crystal; symmetry; case; method; remark; result
SnSe; Pnma, orthorhombic; In replacing Sn (InSn); ML-DD-RSH-CAM; further charges may be stable; charge-state transition level (+/0) referenced to the VBM 0.23 eV
Ba2MnTe3; Pnma, orthorhombic; (100) facet; ML-DFT-r2SCAN; -; ionization potential 4.52 eV
Ca6GeO8; Fm-3m, cubic; Ge self-interstitial (Ge_{i}); ML-DD-RSH-CAM; further charges may be stable; charge-state transition level (0/-) referenced to the VBM 5.84 eV
NaCl-type CuO; -; Li replacing Cu (LiCu); ML-DD-RSH-CAM; further charges may be stable; charge-state transition level (0/-) referenced to the VBM 0.81 eV